Estimates, from a fitted model

# ML-estimated energy gap [eV]; ML-estimated volume per atom [Å³]; ML-estimated shear modulus μ [GPa]; ML-estimated bulk modulus [GPa]
NaAsPbS4 is 2.06, 24.8, 10.8, 22
AgAsLi$_6$S$_5$ is 2.61, 17.61, 19.3, 38
BaFSe is 2.10, 24.5, 21.2, 43
Cu$_3$NbS$_{2.56}$Se$_{1.44}$ is 2.30, 21.0, 26.3, 44
NaS$_4$ScSn is 2.06, 22.8, 19.7, 44
Cs2AgPtPb2Br11 is 1.80, 33.6, 6.8, 15
Yb4Br5.4N0.6O is 1.84, 25.3, 19.7, 37
Ag$_3$IO is 1.18, 20.3, 13.3, 51